A fitted model's guesses for possibly hypothetical materials (not simulated directly).

We ran ML-r2SCAN+rVV10 on In5Sr (210) (P4_2/mnm) and found that its work function is 3.8 eV.

When amorphous Si-Co-P (32 at.% Co and 26 at.% P, balance Si) is calculated with ML-DFT-r2SCAN (remark: a learned potential made the glass), the formation energy is -0.1 eV/atom.

When TiSi2N4 (R-3) is calculated with ML-DFT-r2SCAN, the formation energy is -1.3 eV/atom.

When NiSrO3 (R-3m) (temp. 300 K) is calculated with ML-r2SCAN+U, the isotopically pure lattice thermal conductivity is 4 W/(m K).

We ran ML-DFT-HSE06 on Ga2Cu2Se3S (C2) and found that its estimated band gap is 1.6 eV.

We ran ML-DFT-r2SCAN on Hf2Ba3Te7 (I-4m2) and found that its static dielectric constant is 41.

When orthorhombic Ca2Al2O5(010) deposited on cubic ZrO2(111) is calculated with ML-r2SCAN+rVV10 with HSE06 band edges, the valence offset (film less substrate) is 0.3 eV.

When OsBi5CdO11 (Pm) is calculated with ML-DFT-r2SCAN, the electronic permittivity by r2SCAN is 7.1.

When MgB2Te2Se2O16 (010) (C2/c) is calculated with ML-DFT-r2SCAN, the surface energy is 0.6 J/m2.

We ran ML-DFT-r2SCAN on Ta21Li3S16N8 (Immm) and found that its shear modulus is 79 GPa.

When a solid solution of thallium in nickel at a temperature of 400 K is calculated with ML-DFT-r2SCAN, the free energy of segregation to grain boundaries is -1.0 eV.

We ran ML-r2SCAN+rVV10 on the neutral Li vacancy in Cu2LiPSe4 (I-42m) (Li-rich growth conditions) and found that its formation energy is 1.9 eV.